A fitted model's guesses for real and hypothetical materials (not simulated directly):

amorphous Co61Ba39 oxide was studied in ML-r²SCAN with HSE06's shift (remark: a learned potential made the glass; this method failed a lab check), where its predicted Tauc gap equals 3.77 eV. amorphous Si6Se72S22 was studied in ML-r²SCAN with HSE06's shift (remark: a learned potential made the glass; this method failed a lab check), where its predicted Tauc gap equals 1.63 eV. amorphous Si₀.₅₆Hf₀.₄₄O₂ was studied in ML-r²SCAN with HSE06's shift (remark: a learned potential made the glass; this method failed a lab check), where its predicted Tauc gap equals 6.07 eV. amorphous B₀.₆₅Si₀.₃₅OxNy (N/(N+O) = 0.46) was studied in ML-r²SCAN with HSE06's shift (remark: a learned potential made the glass; this method failed a lab check), where its predicted Tauc gap equals 4.96 eV. amorphous Ge₅₆In₁₇Si₁₄Te₁₃ was studied in ML-r²SCAN with HSE06's shift (remark: a learned potential made the glass; this method failed a lab check), where its predicted Tauc gap equals 0.39 eV. amorphous Si₀.₅Al₀.₅OxNy (N/(N+O) = 0.35) was studied in ML-r²SCAN with HSE06's shift (remark: a learned potential made the glass; this method failed a lab check), where its predicted Tauc gap equals 5.29 eV. Within ML-r²SCAN with HSE06's shift, amorphous In₀.₄₃Sn₀.₄₂W₀.₁₅O₁.₉₃₅ (remark: a learned potential made the glass; this method failed a lab check) is found to have a predicted Tauc gap of 3.06 eV. amorphous Si₀.₇₁Zr₀.₁₅Al₀.₁₄OxNy (N/(N+O) = 0.7) was studied in ML-r²SCAN with HSE06's shift (remark: a learned potential made the glass; this method failed a lab check), where its predicted Tauc gap equals 3.64 eV. amorphous Co₁₈Se₅₂Te₃₀ was studied in ML-r²SCAN with HSE06's shift (remark: a learned potential made the glass; this method failed a lab check), where its predicted Tauc gap equals 1.04 eV. Within ML-r²SCAN with HSE06's shift, amorphous Hf₀.₇₄Si₀.₁₈Ti₀.₀₈OxNy (N/(N+O) = 0.32) (remark: a learned potential made the glass; this method failed a lab check) is found to have a predicted Tauc gap of 3.46 eV. Within ML-r²SCAN with HSE06's shift, amorphous Si₀.₅Y₀.₂₈B₀.₂₂OxNy (N/(N+O) = 0.12) (remark: a learned potential made the glass; this method failed a lab check) is found to have a predicted Tauc gap of 5.62 eV. Within ML-r²SCAN with HSE06's shift, amorphous As₁₇Sc₂₈Se₅₅ (remark: a learned potential made the glass; this method failed a lab check) is found to have a predicted Tauc gap of 1.91 eV.